A fitted model's guesses for materials that may not exist (not calculations)

Crystal & Symmetry & Functional & Birefringence \\
\hline
B$_{2}$Ti$_{2}$O$_{7}$ & C2/c & ML-HSE06, of the electrons alone, at long wavelengths & 0.12 \\
Hg$_{2}$Fe$_{8}$MgBaO$_{16}$ & P-31m & ML-HSE06 hybrid DFT & 0.05 \\
RhLaO$_{3}$ & Pnma & ML-r2SCAN meta-GGA & 0.09 \\
AlLi$_{3}$GeO$_{5}$ & Pna2$_{1}$ & ML-r2SCAN meta-GGA & 0.03 \\
C14H13BrClN3O3 & P-1 & ML-HSE06 hybrid DFT & 0.37 \\
IrMgNaH$_{6}$ & F-43m & ML-r2SCAN meta-GGA & 0.00 \\
TaCuAg$_{2}$Te$_{4}$ & P-42m & ML-HSE06 hybrid DFT & 0.10 \\
Ga$_{2}$Al$_{3}$Er$_{3}$O$_{12}$ & P-1 & ML-HSE06+D3, of the electrons alone, at long wavelengths & 0.02 \\
Na$_{3}$Si$_{3}$AsO$_{10}$ & I-42m & ML-r²SCAN, of the electrons alone, at long wavelengths & 0.01 \\
Sc$_{2}$MgS$_{4}$ & Pbam & ML-r²SCAN, of the electrons alone, at long wavelengths & 0.11 \\
VMgLi$_{2}$Sb$_{7}$F$_{5}$ & P-4 & ML-HSE06 hybrid DFT & 0.64 \\
InCrNbO7 & P-3 & ML-r2SCAN meta-GGA & 0.11 \\